These calculated values have been blurred a little, so none is exact

4H-SiC in P63mc, B on C's site next to Be on Si's site by approximate HSE06 (remark: B_C–Be_Si(+2) can rearrange into a lower defect; B_C–Be_Si(+2) has rearranged away from the named sites; B_C–Be_Si can rearrange into a lower defect) → transition level above valence band (+2/-1) 0.65 eV